About these data: all values are estimated by a machine-learned model of the named method and are neither calculated nor measured. Some random noise has been added.

We report the ML-estimated r2SCAN interface segregation energy (referenced to the dopant inside the semiconductor, negative if the best interface site attracts it) for Ga on the Si sublattice in the interfacial region of Sc3In/Si(110) (remark: an idealized interface) as -1.1 eV.
For the TiNi2Ga/Si(001) heterointerface hosting a single Be atom replacing Si (remark: an idealized interface), the energy of segregation (dopant at the optimal interface site minus dopant in the semiconductor) expected from ML-estimated r2SCAN is -2.1 eV.
The bulk-to-interface transfer energy (dopant energy at the best interface site minus that in the semiconductor) obtained with ML-estimated r2SCAN for Ge on the Si sublattice at the interface between amorphous Zr0.7La0.3O1.85 and Si(001) (remark: an idealized interface; a learned potential made the glass) is about -0.2 eV.
In the case of a single P atom replacing Si at the plane of contact between amorphous Al2Hf2O7 and Si(001) (remark: an idealized interface; a learned potential made the glass), the energy of segregation (dopant at the optimal interface site minus dopant in the semiconductor) from ML-estimated r2SCAN is -0.7 eV.
At the ML-estimated r2SCAN level, the interface segregation energy (referenced to the dopant inside the semiconductor, negative if the best interface site attracts it) for one F atom in an interstitial position at the buried interface of Nb3Pt (relaxed from COD 1538015)-covered Si(001) (remark: an idealized interface) is -1.4 eV.
With ML-estimated r2SCAN, the interface segregation energy (lowest-energy interface site minus semiconductor bulk site) for Te on a host lattice site in the interfacial region of WN/Si(110) (remark: an idealized interface) is about -0.97 eV.
Evaluating the segregation energy (negative when the best interface site is more stable than a site inside the semiconductor) for a single Li interstitial at the Si(001) face beneath a layer of Os (hcp) (remark: an idealized interface) with ML-estimated r2SCAN gives -1.7 eV.
